Estimates, from a fitted model

# ML-estimated band gap [eV]; ML-estimated heat conductivity [W/mK]; ML-estimated Young's modulus [GPa]; ML-estimated volume per atom V₀ [Å³]
NaCu3TiSe4 1.79 1.4 44.1 21.9
MnV1.7P0.3O4 1.43 4.3 144 10.96
KDyS₁.₉₄O₀.₀₆ 3.80 3.0 74 25.5
In0.08Ga0.92As (F-43m) 1.29 13 105 23.0
K₄Te₄Si 2.26 0.71 17.1 38.7
Cs2FeAgCl6 (Fm-3m) 1.91 0.67 28.9 27.3
Ca2Ni0.9Ba0.1TeO6 3.69 2.5 168 11.75
NaSr₉MgAl₆P₁₃ 1.91 1.7 80 24.0
FeGa₂.₇Al₀.₃ 0.39 6.0 174 15.80
HgI0.7Br0.3 (I4/mmm) 2.32 0.38 18.9 33.7
Tl₂Cu₂GeO₄ (No. 72) 2.01 1.2 46.8 16.20
Er0.4Gd0.6K0.97Sb2 0.38 6.3 47.3 31.8
FeZnIr₃O₈ 0.93 5.3 171 11.01
Cd₀.₀₉Ba₀.₉₁O 3.92 1.0 91 20.5
ZnSiAg₂Se₄ (No. 121) 2.26 0.46 48.3 23.8
CuW₀.₄Mo₀.₆O₄ 2.13 3.1 128 11.61
Co₂.₃V₀.₇Se₄ 0.18 2.0 90 17.42
Cu₂Zn₀.₅₇Cd₀.₄₃SnS₄ 1.41 2.8 72 20.5
CaHgO₂ 3.58 6.2 59 16.65
C₂₀H₆F₁₂Na₂S₂ 3.24 1.8 12.6 12.14
GaAs0.9Sb0.1 (F-43m) 1.13 14 107 23.2
Nd₃CoAlSe₇ 1.28 0.9 69 24.1
KHgSbTe₃ 0.99 0.42 25.1 34.4
Zn₀.₉₈Cd₀.₀₂Se 2.63 9 74 22.8